Machine-learning estimates for materials that may not exist (not first-principles results)

crystal	symmetry	case	functional	remark	defect formation energy with E_F halfway between the VBM and CBM [eV]
AgZnPO4	P21/c	interstitial H, in the growth that favours it most	ML-r2SCAN with HSE06 band edges	further charges may be stable	1.31